ML-estimated electrical resistivity ρ of Nb₁₀B₂N₇ at 300 K: 25.5 μΩ cm

props['Pt₃Ce']['ML-estimated volume resistivity'] = '135 μΩ·cm'